Predictions of a model fitted to DFT for possibly hypothetical materials:

ML-r2SCAN meta-GGA run on SrLa2Au2 (space group Cmcm) finished: rms Fermi velocity = 3.14 ×10⁵ m/s